Machine-learning estimates for materials that may not exist.

## Zr6IrBi2 (P-62m)
ML-r²SCAN results
ε2 at 1 eV excluding the intraband (Drude) term: 32.3